Estimates, from a fitted model

Columns: ML-estimated thermal expansion coefficient [10⁻⁶ K⁻¹]; ML-estimated heat of formation [eV atom⁻¹]
Fe$_{0.4}$Mn$_{0.6}$ | 14 -0.04
MnAl$_{0.48}$Co$_{1.52}$O$_4$ | 10 -1.96
V$_3$Cs$_2$Se$_6$ | 23 -1.06
Mg$_{0.75}$Zn$_{0.25}$Ag$_{0.95}$Sb | 20 -0.23
Al$_4$GeC$_4$ | 7.4 -0.15
Hf$_2$N$_{1.6}$Cl$_{0.4}$O | 6.3 -2.49
Na$_{0.99}$Fe$_{0.9}$Co$_{0.1}$O$_2$ | 11 -1.79
Zn$_3$Li$_{20}$Br$_2$N$_8$ | 20 -0.68
Zr$_3$GeC$_2$ | 7.5 -1.02
Ni$_{0.03}$Cr$_{0.97}$ | 8 0.06
Co$_2$Fe$_{0.94}$Pd$_{0.06}$Si | 10 -0.38
Sn$_5$BaH$_5$ | 19 -0.10
SmH$_9$Se$_2$O$_{12}$ | 23 -1.31
GeC | 3.4 0.12
K2Si2BiI3O14 | 20 -1.50
V5SiGe2 | 10 -0.51
SeI$_2$ | 42 0.04
Co$_{2.01}$SiO$_{5.1}$F$_{0.9}$H$_{0.43}$ | 8 -2.00
InZn$_2$TeSe$_4$ | 10 -0.63
CoGdO$_3$ | 10 -2.59
CrTmGe | 12 -0.59
Y2PdO4 | 9 -2.96
K$_{24}$Si$_{136}$ | 9 -0.09
MnCo$_{1.15}$Fe$_{0.85}$O$_4$ | 10 -1.71
MnTi$_2$Dy$_2$O$_9$ | 8 -3.29
Al$_{2.01}$SiH$_{0.43}$O$_{4.85}$F$_{1.15}$ | 7.3 -3.31
La$_2$O$_2$PdN$_2$ | 10 -1.99
AlC$_2$HO$_6$ | 16 -1.96
TiFe2S (Fm-3m) | 11 -0.60
Mn$_3$Sc$_2$Ge$_3$O$_{12}$ | 6.6 -2.54
Ca$_{0.97}$Fe$_{0.03}$O | 13 -3.23
Gd$_3$La$_4$PO$_{13}$ | 9 -3.71